# Estimates from a network trained on simulations (not calculations)

When Ba2ZnO3 (No. 15) is calculated with ML-r2SCAN+U (remark: without LO-TO splitting), the highest Γ-point phonon frequency is 608 cm^-1. We ran ML-r2SCAN+rVV10 on Ag2Y2Te3Se (No. 71) (remark: without LO-TO splitting) and found that its highest Γ-point phonon frequency is 184 cm^-1. When Sm3Dy21Ga8O48 (No. 36) is calculated with ML-hybrid DFT (HSE06) (remark: without LO-TO splitting), the highest Γ-point phonon frequency is 727 cm^-1. We ran ML-hybrid DFT (HSE06) on Pb4Zr3TiO12 (No. 8) (remark: without LO-TO splitting) and found that its highest Γ-point phonon frequency is 787 cm^-1. When Na4MgWO6 (No. 43) is calculated with ML-DFT (r2SCAN) (remark: without LO-TO splitting), the highest Γ-point phonon frequency is 762 cm^-1. We ran ML-DFT (r2SCAN) on YAcO2Se (P4mm) (remark: without LO-TO splitting) and found that its highest Γ-point phonon frequency is 470 cm^-1. When NaTlTe2 (No. 33) is calculated with ML-r2SCANh (remark: without LO-TO splitting), the highest Γ-point phonon frequency is 180 cm^-1. We ran ML-DFT (r2SCAN) on Ga(OH)3 (No. 176) (remark: without LO-TO splitting) and found that its highest Γ-point phonon frequency is 3775 cm^-1.